Approximate values from a learned model for materials that may not exist.

When the Al0.5625Ga0.4375As/In0.375Al0.5Ga0.125As heterojunction on GaAs(001) is calculated with ML-HSE06+SOC (remark: this method failed a lab check), the electron barrier from the first layer into the second is -0.21 eV.
When GaAs/In0.125Al0.875P0.6875Sb0.3125 on GaAs(110) is calculated with ML-HSE06+SOC (remark: this method failed a lab check), the electron barrier from the first layer into the second is -0.09 eV.
We ran ML-HSE06+SOC on the AlAs0.625P0.375/Hg0.5Zn0.5S0.9375Se0.0625 heterojunction on GaAs(001) (remark: this method failed a lab check) and found that its electron barrier from the first layer into the second is -0.84 eV.
When the Al0.125Ga0.875As/AlAs0.3125P0.625Sb0.0625 heterojunction on InP(001) is calculated with ML-HSE06+SOC (remark: this method failed a lab check), the electron barrier from the first layer into the second is 0.03 eV.
We ran ML-HSE06+SOC on the Zn0.375Cd0.625Se/In0.5625Al0.4375As heterojunction on GaSb(001) (remark: this method failed a lab check) and found that its electron barrier from the first layer into the second is 0.14 eV.
We ran ML-HSE06+SOC on the Al0.1875Ga0.8125N/In0.0625Al0.625Ga0.3125N heterojunction on GaN(0001) (remark: this method failed a lab check) and found that its electron barrier from the first layer into the second is 0.31 eV.
When In0.25Ga0.75As0.5625P0.4375/AlAs0.375P0.5625Sb0.0625 on InP(001) is calculated with ML-HSE06+SOC (remark: this method failed a lab check), the electron barrier from the first layer into the second is 0.09 eV.
We ran ML-HSE06+SOC on Si0.78125Ge0.21875/MgS on InAs(110) (remark: this method failed a lab check) and found that its electron barrier from the first layer into the second is 0.99 eV.